Estimates, from a fitted model

# ML-estimated lattice constant a [Å]; ML-estimated Debye temperature Θ_D [K]; ML-estimated linear coefficient of thermal expansion [ppm/K]; ML-estimated bulk modulus [GPa]
Hg3Cu2Al10 [F-43m]: 6.5, 310, 17, 90
ZrPt₂Ga [Fm-3m, #225]: 6.4, 170, 12, 180
Eu₀.₃₂La₀.₆₈Ir₃ [Pm-3m, #221]: 6.11, 180, 6.9, 190
Cs2Cu2O3 [R-3m]: 6.5, 190, 19, 35
Ba2Si3N8 [P42/nmc]: 7.8, 460, 8, 100